Formula & Symmetry & Functional & Remark & Result \\
\hline
a-SiO₂/TmO_x/a-HfO₂ & - & ML-r2SCAN meta-GGA & a learned potential made the glass; this method failed a lab check; the HfO2 is largely crystalline & threshold voltage shift ΔVth -0.244 V \\
BaZnGa₃ & I4mm, tetragonal & ML-r2SCAN meta-GGA & - & plasma energy ħω_p 5.19 eV \\
amorphous As29Sb21Se50 & - & ML-r2SCAN+rVV10 & a learned potential made the glass & E_form -0.07 eV/atom \\
amorphous B₀.₃₈Si₀.₃₄Ca₀.₂₈O₀.₃₈N₀.₇₇ & - & ML-r2SCAN+rVV10 & a learned potential made the glass & elastic modulus 107 GPa \\